Within ML-r2SCAN+SOC, monoclinic Rb2Y2HfS6 in C2/m is found to have a spin-splitting coefficient α_VB of 0.0000 eV Å.

orthorhombic K2MoO4 in Pnma was studied in ML-r2SCAN+SOC, where its spin-splitting coefficient α_VB equals 0.0000 eV Å.

Within ML-r2SCAN+SOC, monoclinic K2GaBC8N8 in C2/m is found to have a spin-splitting coefficient α_VB of 0.0000 eV Å.

Na2Ni(CN)4 in P21/c was studied in ML-r2SCAN+SOC, where its spin-splitting coefficient α_VB equals 0.0000 eV Å.

hexagonal Ba3Fe3Se7 in P6_3mc was studied in ML-r2SCAN+SOC, where its spin-splitting coefficient α_VB equals 0.0691 eV Å.

triclinic Ge10H18N2O7Zn in P-1 was studied in ML-r2SCAN+SOC, where its spin-splitting coefficient α_VB equals 0.0000 eV Å.

trigonal CsKNaBi in P-3m1 was studied in ML-r2SCAN+SOC, where its spin-splitting coefficient α_VB equals 0.0000 eV Å.

triclinic C15H16ClNO2Se in P-1 was studied in ML-r2SCAN+SOC, where its spin-splitting coefficient α_VB equals 0.0000 eV Å.

Within ML-r2SCAN+SOC, hexagonal TeH12C6Se in P-62m is found to have a spin-splitting coefficient α_VB of 0.0795 eV Å.

Within ML-r2SCAN+SOC, triclinic AgGa(SO4)2 in P1 is found to have a spin-splitting coefficient α_VB of 0.0891 eV Å.

Within ML-r2SCAN+SOC, monoclinic LuGa3O6 in C2/c is found to have a spin-splitting coefficient α_VB of 0.0000 eV Å.

triclinic C30H20Hg3N14S12 in P-1 was studied in ML-r2SCAN+SOC, where its spin-splitting coefficient α_VB equals 0.0000 eV Å.

monoclinic KRb3MgBiAs in P2_1 was studied in ML-r2SCAN+SOC, where its spin-splitting coefficient α_VB equals 0.1853 eV Å.

orthorhombic K4AgSnAsAu in Amm2 was studied in ML-r2SCAN+SOC, where its spin-splitting coefficient α_VB equals 0.1146 eV Å.

Within ML-r2SCAN+SOC, orthorhombic LiIn(CS2)2 in Pbcn is found to have a spin-splitting coefficient α_VB of 0.0000 eV Å.

Within ML-r2SCAN+SOC, Hg2LiNaBr6 in C2 is found to have a spin-splitting coefficient α_VB of 0.1150 eV Å.